Surrogate-model predictions

compound, symmetry, case, theory, remark, (2-/4-) thermodynamic transition level below the conduction band edge [eV]
HfO2, Pca21, B on Hf's site next to interstitial F, ML-HSE06 hybrid DFT, shallow levels aren't counted, 0.52